Estimates for ideal, clean interfaces

When cubic BaNbO3(100)/tetragonal Cu2HgSiTe4(001) is calculated with surrogate r²SCAN+rVV10 (remark: this method failed a lab check: work of separation), the ideal work of separation (W_sep) is 1 J/m².
When trigonal TiSe2(0001)/hexagonal WSe2(0001) is calculated with surrogate r²SCAN+rVV10 (remark: this method failed a lab check: work of separation), the ideal work of separation (W_sep) is 0.3 J/m².
When cubic LaMg(110)/trigonal La2O3(0001) is calculated with surrogate r²SCAN+rVV10 (remark: this method failed a lab check: work of separation), the ideal work of separation (W_sep) is 1.1 J/m².
When tetragonal WSi2(001)/B2 HoMg(100) is calculated with surrogate r²SCAN+rVV10, the ideal work of separation (W_sep) is 3.5 J/m².
We ran surrogate r²SCAN+rVV10 on orthorhombic HfTe5(010)/rhombohedral TlBiS2(0001) (remark: this method failed a lab check: work of separation) and found that its ideal work of separation (W_sep) is 0.3 J/m².
When an Ir(001) coating on Al-terminated Ti2AlN(0001) is calculated with surrogate r²SCAN+rVV10 (remark: this method has passed no lab check, and failed one on pairs that react), the separation work is 5.7 J/m².
We ran surrogate r²SCAN+rVV10 on cubic VH2(111)/C15 LuIr2(110) and found that its ideal work of separation (W_sep) is 3.4 J/m².
We ran surrogate r²SCAN+rVV10 on R-3m PdCoO2(01-12) on Immm Sr2PdO3(001) (remark: this method failed a lab check: work of separation) and found that its ideal work of separation (W_sep) is 0.8 J/m².